Machine-learning estimates, not calculations

ML-estimated r2SCAN+rVV10 gives trigonal Ti2O(10-10) covered by hexagonal AuSn(10-10) a work of interfacial separation of 3.21 J/m^2. ML-estimated r2SCAN+rVV10 predicts that Fm-3m Yb(100) on Fm-3m Co(100) has a work of interfacial separation of 2.45 J/m^2. ML-estimated r2SCAN+rVV10 gives cubic ThSe(100) covered by cubic Ti3AlC(100) a work of interfacial separation of 2.68 J/m^2. ML-estimated r2SCAN+rVV10 gives orthorhombic SrN6(001) covered by tetragonal AcOCl(001) a work of interfacial separation of 0.5 J/m^2. ML-estimated r2SCAN+rVV10 gives tetragonal ZnSnAs2(110) covered by cubic CaS(100) a work of interfacial separation of 0.55 J/m^2. ML-estimated r2SCAN+rVV10 gives Im-3m Ta(100) on P63/mmc Ta4AlC3(0001) a work of interfacial separation of 4.4 J/m^2. ML-estimated r2SCAN+rVV10 predicts that Pm-3m TiRu(100) on Im-3m Na(100) has a work of interfacial separation of 1.42 J/m^2. ML-estimated r2SCAN+rVV10 predicts that Fm-3m Co(110) on Fm-3m Pd(111) has a work of interfacial separation of 4.03 J/m^2. ML-estimated r2SCAN+rVV10 gives cubic SrTl(110) covered by cubic Au(111) a work of interfacial separation of 2.05 J/m^2. ML-estimated r2SCAN+rVV10 gives orthorhombic LaAsTe(001) covered by orthorhombic LaRh(010) (remark: this method failed a lab check: work of separation) a work of interfacial separation of 1.3 J/m^2. ML-estimated r2SCAN+rVV10 gives Pm-3m PrHg(110) on P4/mmm TaRu(110) a work of interfacial separation of 2.82 J/m^2. ML-estimated r2SCAN+rVV10 predicts that trigonal CaCd2As2(0001) covered by rhombohedral Sr2NBr(0001) has a work of interfacial separation of 0.28 J/m^2. ML-estimated r2SCAN+rVV10 gives a Sn(100)/C-terminated Ti3AlC(111) stack (remark: this method has passed no lab check, and failed one on pairs that react) a work of separation (WoS) of 2.09 J/m^2. ML-estimated r2SCAN+rVV10 gives P63/mmc Co(0001) on Pm-3n Nb3Ge(111) a work of interfacial separation of 3.64 J/m^2. ML-estimated r2SCAN+rVV10 gives Mg(0001) on RhSi(110) (FeSi structure) (remark: this method has passed no lab check, and failed one on pairs that react) a work of separation (WoS) of 2.01 J/m^2. ML-estimated r2SCAN+rVV10 predicts that tetragonal SmSF(001) covered by cubic VN(100) (remark: this method failed a lab check: work of separation) has a work of interfacial separation of 0.86 J/m^2. ML-estimated r2SCAN+rVV10 predicts that monoclinic MoO2(010) covered by tetragonal PdHg(110) has a work of interfacial separation of 0.84 J/m^2. ML-estimated r2SCAN+rVV10 gives cubic BP(110) covered by cubic NbRuSb(110) a work of interfacial separation of 2.63 J/m^2. ML-estimated r2SCAN+rVV10 predicts that cubic Li2S(110) covered by cubic InP(100) has a work of interfacial separation of 0.62 J/m^2. ML-estimated r2SCAN+rVV10 predicts that cubic NbIr3(110) covered by monoclinic Ti8Se3(001) has a work of interfacial separation of 4.84 J/m^2. ML-estimated r2SCAN+rVV10 predicts that RuAl(110) on Y2SiO5(−111) (X2 oxyorthosilicate structure) (remark: this method failed a lab check: a work of adhesion's change between two substrates) has a work of separation (WoS) of 1.22 J/m^2. ML-estimated r2SCAN+rVV10 predicts that orthorhombic SrCaGe(100) covered by rhombohedral KLaTe2(10-14) has a work of interfacial separation of 0.64 J/m^2. ML-estimated r2SCAN+rVV10 predicts that Pm-3m ThRh3(100) on I4/mcm Hf2Si(101) has a work of interfacial separation of 5.44 J/m^2. ML-estimated r2SCAN+rVV10 gives rhombohedral RbHoS2(0001) covered by hexagonal Ru(10-11) (remark: this method failed a lab check: work of separation) a work of interfacial separation of 0.42 J/m^2.